Surrogate-model predictions

| Formula | Method | Remark | Work of separation [J m⁻²] |
|---|---|---|---|
| R-3c Zr3O(11-23) on Fm-3m SrSe(100) | estimated r2SCAN+rVV10 | this method failed a lab check: work of separation | 1.03 |
| Al(111) on a Ca-terminated orthorhombic perovskite-structured CaTiO3(010) substrate | estimated r2SCAN+rVV10 | this method failed a lab check: a work of adhesion's change between two substrates | 1.12 |
| spinel MgSc2S4(100) on a cubic Rb2O(100) substrate | estimated r2SCAN+rVV10 | - | 0.78 |
| cubic InAs(110) on a rhombohedral RbSmSe2(10-14) substrate | estimated r2SCAN+rVV10 | - | 0.42 |
| Zr(0001) on a Co2Si-structured Ni2Si(210) substrate | estimated r2SCAN+rVV10 | this method has passed no lab check, and failed one on pairs that react | 4.24 |
| bcc V(110) on a cubic Ge(110) substrate | estimated r2SCAN+rVV10 | this method failed a lab check: work of separation | 3.48 |
| hexagonal Sc5Si3(0001) on a WC-type ZrTe(11-20) substrate | estimated r2SCAN+rVV10 | - | 2.19 |
| rhombohedral CdCN2(01-12) on an orthorhombic GeAsSe(001) substrate | estimated r2SCAN+rVV10 | - | 0.29 |
| Ba(110) on a rutile-structured MgF2(100) substrate | estimated r2SCAN+rVV10 | this method failed a lab check: a work of adhesion's change between two substrates | 0.43 |
| triclinic CaGe2O5(010) on a cubic LaN(100) substrate | estimated r2SCAN+rVV10 | - | 0.7 |
| P-3m1 PtTe2(0001) on Fd-3m LaRu2(111) | estimated r2SCAN+rVV10 | - | 1.78 |
| body-centered tetragonal In(101) on an orthorhombic SrCO3(001) substrate | estimated r2SCAN+rVV10 | this method failed a lab check: work of separation | 0.42 |